Surrogate-model predictions for materials that may not exist (not first-principles results)

At the ML-DFT-r2SCAN level, Ba8Cu6Sn4O21 (Pna21) shows an isotope-pure κ$_{ph}$ at T = 300 K, averaged over directions (BTE, r2SCAN) of 1.34 W/m-K.